Predictions of a model fitted to DFT for known or invented materials (not simulated directly):

Task: estimate the ML-r2SCAN+rVV10 result for Ba5Ga4RhTe4 (C2/m, monoclinic).
Answer: density 5.7 g/cm³

Q: What does ML-r2SCAN give for Ag6GaMg16Pd2Sc3 (Pn-3m, cubic)?
A: The reflectance at 633 nm is 69 %.

Q: What does ML-PBEsol+U give for LaIn3FeCo3O12 (R3m)?
A: The electronic contribution to the polarizability is 37 Å³ per formula unit.

Q: What does ML-r2SCAN give for CoNiSc3 (Pmmn, orthorhombic)?
A: The Weiss constant θ is 121 K.

Task: estimate the ML-r2SCAN result for Cr2CsSe4 (P2/m, monoclinic).
Answer: imaginary part of the dielectric constant due to interband transitions at 3 eV 5.7

Q: What does ML-r2SCAN give for Ac2Hf4N3Ni3 (P6_3/mmc, hexagonal)?
A: The Poisson's ratio is 0.29.

Q: What does ML-r2SCAN give for Cu5Ga2Zn2 (P-1, triclinic)?
A: The ρ × λ (best axis) is 10 ×10⁻¹⁶ Ω m².

Q: What does ML-r2SCAN give for Ca2Sn4RuAu3 (P4/nmm)?
A: The Q_LSP (−ε′/ε″) at 633 nm is 0.4.

Q: What does ML-r2SCAN give for Al2Sc3Sn (P4/mmm, tetragonal)?
A: The solar absorptance of an opaque sample is 44 %.

Task: estimate the ML-r2SCAN result for Au2La3Zn7 (R-3m, rhombohedral).
Answer: ratio of absorption cross-section to particle volume for a small sphere suspended in water at wavelengths of 400 to 700 nm 20 μm²/μm³

Task: estimate the ML-r2SCAN shifted to the HSE06 gap result for Bi2O11Si2Ti2 (Cc, monoclinic).
Answer: optical absorption edge at 1 μm⁻¹ (direct transitions only) 4.5 eV

Task: estimate the ML-r2SCAN+U shifted to the HSE06 gap result for CoF7Y (P2_1/c, monoclinic).
Answer: direct absorption coefficient at 589 nm 0 per μm

Task: estimate the ML-r2SCAN result for C2PtV3 (Cmmm, orthorhombic).
Answer: cohesive energy of the solid 6.4 eV/atom

Task: estimate the ML-r2SCAN result for Co36Fe36Nb14Si14 glass (remark: a learned potential made the glass).
Answer: mean coordination number 13

Q: What does ML-r2SCAN+U give for FeIn6Nb3O18 (P1, triclinic)?
A: The Poisson's ratio is 0.32.

Task: estimate the ML-r2SCAN result for IrMgO5Si (Cc, monoclinic).
Answer: vibrational contribution to the free energy at 50 K 84 meV atom⁻¹